Surrogate-model predictions

[ML-r2SCAN] ZnSe, substitutional P on the Se sublattice diffusing with a Se vacancy with charge +3, zinc-blende: rate-limiting migration barrier = 1.46 eV
[ML-r2SCAN] SiC, mobile interstitial P with charge +1, 3C: rate-limiting migration barrier = 1.89 eV
[ML-estimated r2SCAN] ZnTe (space group F-43m), interstitial Co atom, q = +3, zinc-blende: migration enthalpy = 0.88 eV
[ML-HSE06] ZnS (space group F-43m), Y_Zn–V_Zn pair with charge -1, zinc-blende: migration barrier = 1.59 eV
[estimated r2SCAN] GaSb, interstitial S atoms with charge 0, zinc-blende: hopping barrier for long-range diffusion = 0.84 eV
[ML-predicted r2SCAN] Rh (space group Fm-3m), vacancy-mediated niobium diffusion, fcc, on Rh's site, paired with a vacancy of Rh: kinetic barrier to long-range diffusion = 1.82 eV
[ML-estimated HSE06] YF3, Co_i with charge 0, orthorhombic: migration enthalpy = 0.65 eV
[ML-predicted r2SCAN] WS2 (space group P63/mmc), Nb interstitial carrying total charge +2, bulk 2H: rate-limiting migration barrier = 1.41 eV
[surrogate r2SCAN] C (space group Fd-3m), interstitial Se diffusion, diamond-cubic, charge +2: migration barrier = 5 eV
[ML-predicted r2SCAN] CdTe, Ca interstitial, q = +2, zinc-blende: migration energy = 0.92 eV
[surrogate r2SCAN] TiC (space group Fm-3m), vacancy-mediated Mg diffusion, rock-salt, on Ti's site, paired with a vacancy of Ti: hopping barrier for long-range diffusion = 4.96 eV
[ML-r2SCAN] SrTiO3 (space group I4/mcm), interstitial Zr atom [+2], tetragonal: migration barrier = 1.83 eV
[ML-r2SCAN] In2O3 (space group Ia-3), Bi on interstitial sites with charge +5, bixbyite: diffusion barrier = 1.89 eV
[ML-estimated r2SCAN] Al2O3, interstitial Co atoms carrying total charge +3, θ-phase: migration energy = 1.47 eV
[surrogate r2SCAN] ZnO (space group P63mc), vacancy-assisted I on O sites (with V_O) carrying total charge +3, wurtzite: migration energy = 1.89 eV
[estimated r2SCAN] rhombohedral LaAlO3, Sr interstitial carrying total charge +2: hopping barrier for long-range diffusion = 1.89 eV
[estimated r2SCAN] rutile GeO2, Mn_Ge–V_Ge pair in charge state -3: migration barrier = 2.98 eV